- cesium praseodymium molybdenum oxide CsPrMo2O8 (P2/c, no. 13): ML-r²SCAN energy offset of the second conduction band from the first 0.02 eV
- GeO6Ru2 (Pmc21, no. 26): ML-r²SCAN energy offset of the second conduction band from the first 0.10 eV
- PbSe8Si3 (P1, no. 1): ML-r2SCAN+rVV10 energy offset of the second conduction band from the first 0.67 eV
- Ag2O (Pn-3m): ML-r²SCAN energy offset of the second conduction band from the first 1.97 eV
- barium cerium zinc sulfide Ba2CeZnS5 (C2/c, no. 15): ML-r²SCAN energy offset of the second conduction band from the first 0.00 eV
- zinc phosphide Zn3P2 (Ia-3, no. 206): ML-r²SCAN energy offset of the second conduction band from the first 0.12 eV
- O3Te (Cmcm, no. 63): ML-r2SCAN+rVV10 energy offset of the second conduction band from the first 2.85 eV
- Cl2N2Sr (C2/m, no. 12): ML-r2SCAN+rVV10 energy offset of the second conduction band from the first 0.40 eV
- AuSnSbSe3 (P-1): ML-r2SCAN+rVV10 energy offset of the second conduction band from the first 0.35 eV
- potassium lithium calcium hydride KLiCaH4 (Cmcm, no. 63): ML-r²SCAN energy offset of the second conduction band from the first 0.47 eV
- gold tantalum oxide AuTaO4 (C2/c, no. 15): ML-r²SCAN energy offset of the second conduction band from the first 0.07 eV
- lutetium iridium iodide Lu7IrI12 (R-3, no. 148): ML-r2SCAN+rVV10 energy offset of the second conduction band from the first 0.18 eV
- AsKO6W (Ima2, no. 46): ML-r²SCAN energy offset of the second conduction band from the first 0.51 eV
- Ge2H10GaN (P21/c): ML-r2SCAN+rVV10 energy offset of the second conduction band from the first 0.03 eV
- AuBr3CsN (C2/c, no. 15): ML-r²SCAN energy offset of the second conduction band from the first 0.34 eV
- yttrium aluminum zinc sulfide Y2Al2ZnS7 (C2/m, no. 12): ML-r²SCAN energy offset of the second conduction band from the first 0.30 eV
- Al7Ga7Li7O45Sb7W (P1, no. 1): ML-r²SCAN energy offset of the second conduction band from the first 0.55 eV
- NH4CH2NNi2 (Pca21): ML-r2SCAN+rVV10 energy offset of the second conduction band from the first 0.08 eV
- O3SbSr (R-3, no. 148): ML-r²SCAN energy offset of the second conduction band from the first 2.70 eV
- Li3PO3 (Pna21): ML-r2SCAN+rVV10 energy offset of the second conduction band from the first 0.00 eV
- CaSeO3 (P21/c): ML-r²SCAN energy offset of the second conduction band from the first 0.03 eV
- Mg2Cu2Bi2Se5S (C2): ML-r²SCAN energy offset of the second conduction band from the first 0.39 eV
- bismuth cobalt molybdenum oxide BiCoMoO6 (P-31c, no. 163): ML-r2SCAN+U energy offset of the second conduction band from the first 0.16 eV
- H3NdO3 (R-3, no. 148): ML-r²SCAN energy offset of the second conduction band from the first 1.48 eV
- SnH15C12N5 (P21): ML-r2SCAN+rVV10 energy offset of the second conduction band from the first 0.03 eV
- C14H12AgN2Te10 (P-1, no. 2): ML-r2SCAN+rVV10 energy offset of the second conduction band from the first 0.29 eV
- GeO4PbZr (Pnma, no. 62): ML-r²SCAN energy offset of the second conduction band from the first 0.16 eV
- Bi6Cl5CuS19Zr6 (Pmn21, no. 31): ML-r2SCAN+rVV10 energy offset of the second conduction band from the first 0.00 eV
- Ag2PoH4 (I4/m): ML-r2SCAN+rVV10 energy offset of the second conduction band from the first 1.26 eV
- KNaCr2O7 (C2/c): ML-r²SCAN energy offset of the second conduction band from the first 0.00 eV
- gadolinium cadmium aluminum sulfide Gd3CdAlS7 (P63, no. 173): ML-r²SCAN energy offset of the second conduction band from the first 0.02 eV
- calcium arsenide Ca2As3 (P2/c, no. 13): ML-r²SCAN energy offset of the second conduction band from the first 0.03 eV